Surrogate-model predictions

When a B vacancy defect adjacent to a Ga-for-B substitution in cubic boron nitride is calculated with ML-estimated hybrid DFT (HSE06), the association energy (isolated defects minus complex) for Ga_B (q = 0) + Vac_B (q = +1) → (Ga_B-Vac_B) (q = +1) is 0.48 eV.
When a Mg-for-In substitution adjacent to a Hf-for-Ga substitution in monoclinic InGaZnO4 (IGZO) (space group #10) (ordered arrangement of the alloy atoms) is calculated with ML-estimated hybrid DFT (HSE06), the association energy (isolated defects minus complex) for Hf_Ga (q = +1) + Mg_In (q = 0) → (Hf_Ga-Mg_In) (q = +1) is 0.12 eV.
When Be at an interstitial site adjacent to a Sb-for-Zr substitution in monoclinic ordered Hf0.5Zr0.5O2 (space group #7) (ordered arrangement of the alloy atoms) is calculated with ML-hybrid DFT (HSE06) (remark: shallow levels aren't counted), the charge-state transition level (+3/+1) referenced to the VBM is 3.5 eV.
We ran surrogate hybrid DFT (HSE06) on H at an interstitial site adjacent to a Sc-for-Ge substitution in quartz-type germanium dioxide and found that its association energy (isolated defects minus complex) for neutral defects is 4.98 eV.
When Ga on Se's site next to Ti on W's site in 2H-WSe2 (space group P63/mmc) is calculated with surrogate hybrid DFT (HSE06), the association energy (isolated defects minus complex) for Ga_Se (q = 0) + Ti_W (q = -1) → (Ga_Se-Ti_W) (q = -1) is 0.54 eV.
We ran ML-hybrid DFT (HSE06) on Ni at an interstitial site adjacent to Mn at an interstitial site in diamond cubic silicon (remark: shallow levels aren't counted) and found that its charge-state transition level (+2/+1) under the CBM is 0.84 eV.
When H at an interstitial site adjacent to a P-for-Hf substitution in baddeleyite-type hafnium oxide is calculated with ML-hybrid DFT (HSE06), the association energy (isolated defects minus complex) for P_Hf (q = -3) + H_i (q = -1) → (P_Hf-H_i) (q = -4) is 0.53 eV.
We ran ML-hybrid DFT (HSE06) on Mn on In's site next to Mo on In's site in bixbyite In2O3 (space group Ia-3) (remark: shallow levels aren't counted) and found that its charge-state transition level (+4/+3) referenced to the VBM is 0.37 eV.
We ran surrogate hybrid DFT (HSE06) on an In-for-Al substitution adjacent to a C-for-O substitution in theta-alumina and found that its association energy (isolated defects minus complex) for C_O (q = +2) + In_Al (q = 0) → (C_O-In_Al) (q = +2) is 0.43 eV.
When a La-for-Cu substitution adjacent to an Ag-for-Cu substitution in cuprite cuprous oxide is calculated with ML-predicted hybrid DFT (HSE06) (remark: shallow levels aren't counted), the charge-state transition level (+1/0) referenced to the VBM is 1.54 eV.
When diffusion of the Sn_N-Vac_N complex in rock-salt titanium nitride (space group #225) is calculated with surrogate DFT (r2SCAN), the migration barrier is 4.01 eV.
We ran estimated hybrid DFT (HSE06) on a Cu-for-Ga substitution adjacent to a Ca-for-Ga substitution in monoclinic gallium oxide (remark: shallow levels aren't counted) and found that its charge-state transition level (+1/0) referenced to the VBM is 0.59 eV.